Surrogate-model predictions

TaSb₂(101̄) (C2/m) on CsGeI₃(112̄0) (R3m) / estimated r2SCAN+rVV10 (remark: this method failed a lab check: work of separation) / work of interfacial separation: 0.34 J/m2